The following values are all machine-learning estimates of the named functional's results, rather than calculations or measurements. Some random noise has been added.

[ML-r2SCAN] The relaxed separation work for the CuZn(110)/GaN(10-10) (wurtzite structure) junction incorporating B at 14.2 atoms per nm² (remark: not checked against measurements) is about 2.10 J/m².
For Ag(001) on Si-ended V3Si(111) (A15 structure) with a sheet density of 1.2e15 C atoms per cm² trapped beneath the film (remark: this method has passed no lab check, and failed one on pairs that react), the ML-r2SCAN+rVV10 interfacial work of separation (both surfaces relaxed, impurity retained by the one that binds it more strongly) is 1.70 J/m².
Based on ML-r2SCAN+rVV10, the interfacial work of separation for rock salt-type TaN(001) covered first with Cl at a coverage of 0.71 ML and then with Mo(110) (remark: this method has passed no lab check, and failed one on pairs that react) is estimated at 1.30 J/m².
Based on ML-r2SCAN, the work of separation (relaxed, with the impurity staying on whichever surface gives the lower energy) for β-silicon nitride-type Si3N4(10-10) covered first with 12.5 atoms of F per square nanometre and then with Pd(111) (remark: not checked against measurements) is estimated at about 0.7 J/m2.
What does ML-HSE06 give for the pair binding strength (energy by which the neutral pair lies below its separate neutral constituents) of Al2O3 (R-3c) containing one Sb atom in place of a host O atom and the W_i defect as nearest neighbours? 4.5 eV.
For the interface segregation energy of an interstitial S atom at the boundary between Ge(001) and a film of Ca5Ge3 (remark: an idealized interface), ML-r2SCAN yields -3.97 eV.
Within ML-r2SCAN+rVV10, the relaxed work of separation (cost per unit area of detaching the film, with the impurity on the more favourable face) for an overlayer of Ag(001) on Ti-ended Ti2SC(0001) (211 MAX structure) with H at 0.35 monolayer coverage at the buried interface (remark: this method has passed no lab check, and failed one on pairs that react) comes to 2.35 J/m².
The pair binding energy (energy of the isolated neutral defects minus that of the neutral pair) obtained with ML-HSE06 for silicon containing the Ru interstitial and the Li-on-Si substitution as nearest neighbours is 3.03 eV.
For a layer of In(101) on a substrate of Sr-ended cubic perovskite-type SrMoO3(001) with 0.38 ML of Al sandwiched between them (remark: this method has passed no lab check, and failed one on pairs that react), we find the ML-r2SCAN+rVV10 relaxed separation work (lower of the values for leaving the impurity on the film or on the substrate) to be about 1.1 J/m².
For the In(101)/VC(110) (rock salt structure) stack with H at a dose of 6.2e14 cm^-2 between the layers (remark: this method has passed no lab check, and failed one on pairs that react), we find the ML-r2SCAN+rVV10 work of separation (relaxed, with the impurity staying on whichever surface gives the lower energy) to be 1.36 J/m².
The work of separation after relaxation obtained with ML-r2SCAN+rVV10 for the Mo(110)/NbC(001) (rock salt structure) stack with F at a dose of 1.1e15 cm^-2 between the layers (remark: this method has passed no lab check, and failed one on pairs that react) is 1.1 J/m2.
Density functional theory with ML-r2SCAN puts the relaxed work of adhesion for Au(111) in contact with NbN(001) (rock salt structure) across an interface containing 8.4 S atoms per square nanometre (remark: not checked against measurements) at 0.03 J/m2.
The ML-r2SCAN value of the relaxed work of adhesion for the Mo(110)/TiO2-ended SrTiO3(001) (cubic perovskite structure) junction incorporating H at 3.3 atoms per nm² (remark: not checked against measurements) is about 1.31 J/m2.
